| Compound | Symmetry | Case | Functional | Remark | Result |
|---|---|---|---|---|---|
| BaCuScTe<sub>2</sub>Se | Cmcm | N dopant on a Te site (N<sub>Te</sub>), in the growth that favours it most | ML-r2SCAN+rVV10 with HSE06 band edges | further charges may be stable | formation energy at the VBM for charge state 0 2.71 eV |
| Zn3SeTe2 | Fdd2 | at 300 K | ML-r2SCAN+rVV10 | - | 90% thermal conductivity accumulation frequency 75 cm⁻¹ |
| Mg<sub>3</sub>Bi<sub>3</sub>Pb<sub>3</sub>O<sub>2</sub> | P-1 | - | ML-r2SCAN+rVV10 | - | imaginary part of the dielectric function at 633 nm 23.1 |
| Ni<sub>3</sub>Mn(AsO<sub>4</sub>)<sub>4</sub> | Pm | - | ML-r2SCAN+U | - | single-crystal elastic constant C44 58.6 GPa |
| Sn<sub>2</sub>VO<sub>4</sub> | Imma | - | ML-r²SCAN | - | spontaneous magnetization 0.003 T |
| Sr<sub>2</sub>AuCu<sub>3</sub> | Fmmm | - | ML-r²SCAN | - | single-crystal elastic constant C66 26.2 GPa |
| SrAgSbS<sub>3</sub> | P2<sub>1</sub>/m | - | ML-r2SCAN + spin-orbit coupling | - | conduction-band spin-splitting constant α 0.0000 eV Å |
| Ba3PtGa2 | C2/c | - | ML-r²SCAN | - | spectral reflectance R(λ) at 633 nm 48.3 % |
| Ge (001)–Nb<sub>3</sub>Os interface | - | - | ML-r2SCAN with HSE06 band edges | this method failed a lab check | hole Schottky barrier 0.14 eV |
| ordered IrSn<sub>0.5</sub>Ge<sub>0.5</sub> | P2<sub>1</sub>/c | - | ML-r²SCAN | - | ħω of the lowest plasmon 19.2 eV |
| Cs2O | R-3m | - | ML-r2SCAN+rVV10 | - | m<sub>e</sub>* in the ab plane 0.36 m₀ |
| CaVTi<sub>2</sub>O<sub>6</sub> | P6<sub>3</sub>/mmc | - | ML-r2SCAN+U | - | single-crystal elastic constant C44 55.4 GPa |
| KRbTl<sub>2</sub>Ge<sub>2</sub>F<sub>12</sub> | Pcca | - | ML-r²SCAN | - | electron effective mass along [001] 1.09 m₀ |
| SrTi<sub>2</sub>Al<sub>2</sub> | I4/mmm | - | ML-r²SCAN | - | spectral position of the reflectivity minimum 484 nm |
| KNaGdTl<sub>3</sub>SnF<sub>12</sub> | P2 | - | ML-r²SCAN | - | ΔH<sub>f</sub> (incl. SOC) -2.86 eV/atom |
| C<sub>2</sub>H<sub>6</sub>CrBeS<sub>7</sub> | P2<sub>1</sub>/c | - | ML-r2SCAN+rVV10 shifted to the HSE06 gap | - | optical birefringence (λ → ∞) 0.264 |